# Approximate values from a learned model for known or invented materials (not calculations)

Within ML-r2SCAN+rVV10, AgSbF6(100) [Ia-3]/BiOBr(001) [P4/nmm] is found to have an interface dipole Δ of 0.62 eV.

Pr2O2S(0001) [P-3m1]/BAs(110) [F-43m] was studied in ML-r2SCAN+rVV10, where its interface dipole Δ equals -1.67 eV.

AlAs(110) [F-43m]/InGaSb2(001) [P-4m2] [zincblende (100)] was studied in ML-r2SCAN+rVV10, where its interface dipole Δ equals 0.33 eV.

Within ML-r2SCAN+rVV10, NbPd3(112) [I4/mmm]/La2Zr2O7(110) [Fd-3m], lattice match 2 is found to have an interface dipole Δ of 1.94 eV.

P63/mmc PdTe(10-10) on Pnma MgB4(001) was studied in ML-r2SCAN+rVV10, where its interface dipole Δ equals 0.66 eV.

WSi2(110) [I4/mmm]/Ba2HfS4(001) [I4/mmm] was studied in ML-r2SCAN+rVV10, where its interface dipole Δ equals 1.47 eV.

Within ML-r2SCAN+rVV10, Immm Rb2PtS2(011) on Pnma SnSe(100) is found to have an interface dipole Δ of -1.36 eV.

Cu(110) [Fm-3m]/LaSF(001) [P4/nmm] was studied in ML-r2SCAN+rVV10, where its interface dipole Δ equals 0.01 eV.

Mg(10-10) [P63/mmc]/SiO2(10-10) [P3221] was studied in ML-r2SCAN+rVV10, where its interface dipole Δ equals -1.99 eV.

Within ML-r2SCAN+rVV10, PbS(100) [Fm-3m]/Ge2Sb2Te5(0001) [P-3m1] is found to have an interface dipole Δ of -0.07 eV.

MoS2(0001) [P63/mmc]/InP(110) [F-43m] was studied in ML-r2SCAN+rVV10, where its interface dipole Δ equals 0.05 eV.

Within ML-r2SCAN+rVV10, BaZnO2(10-10) [P3121]/Pd3P2S8(0001) [P-3m1] is found to have an interface dipole Δ of -0.53 eV.